Throughout this document, values are a machine-learned model's estimates of what the named functional would produce, not calculations or measurements. Some random noise has been added.

Turning to interstitial Al attached to a vacancy with two Be on neighbouring lattice sites in Si, the ML-predicted HSE06 trap binding energy (last interstitial only, all species neutral, positive if trapped) amounts to 4.1 eV.
ML-predicted HSE06 puts the pair binding energy for the 1NN complex of the Fe_i defect with one Se atom in place of a host Ge atom in Ge (Fd-3m) (remark: all defects neutral) at about 1.1 eV.
In ML-predicted HSE06, the defect-defect binding energy associated with SiGe (F-43m) with the Co_i defect sitting right next to Ga on the Si sublattice (remark: all defects neutral) is about 1.1 eV.
The ML-predicted HSE06 value of the neutral complex binding energy for an extra Nb atom between lattice sites with substitutional As on the Ge site as its nearest neighbour in SiGe is 0.3 eV.
The binding energy for Ni at a site normally held by Si immediately neighbouring one Au atom in an interstitial position in silicon (remark: all defects neutral), according to ML-predicted HSE06, is about 2.1 eV.
Within the ML-predicted HSE06 approximation, the complex binding energy (sum of the two neutral formation energies minus that of the neutral pair) for one Cu atom in place of a host Si atom immediately neighbouring an extra O atom between lattice sites in Si (Fd-3m) takes the value 0.55 eV.
Turning to germanium containing the Ni_i defect attached to a monovacancy with one S substituted in its first shell, the ML-predicted HSE06 capture energy (drop in energy on adding one neutral interstitial to the neutral cluster) amounts to 3.10 eV.
We report the ML-predicted HSE06 neutral-pair binding energy for the Ag_i defect and the B-on-Ge substitution side by side in SiGe (F-43m) as 1.01 eV.
Going by ML-predicted HSE06, the interstitial detachment energy (cost of moving the added interstitial far from the cluster, all species neutral) for the defect in Ge (Fd-3m) made by adding interstitial Na to a vacant site bordered by three Se in substitutional positions should be 1.7 eV.
Checked the ML-predicted HSE06 pairing energy (isolated neutral defects minus neutral pair, positive if bound) for SiGe, ordered as zinc blende (the real alloy is random) with interstitial Pt sitting right next to the Ag_i defect and got 0.79 eV.
The ML-predicted HSE06 functional places the neutral-state binding energy for Ag at a site normally held by Ge directly beside B at an interstitial site in SiGe (F-43m) at about 3.2 eV.
For the neutral complex binding energy for Ge (Fd-3m) containing the B interstitial and the C_i defect as nearest neighbours, the ML-predicted HSE06 value is 2.9 eV.
Based on ML-predicted HSE06, the neutral-pair binding energy for Si containing a substitutional Ba atom and P occupying one Si site as nearest neighbours is estimated at 1.75 eV.
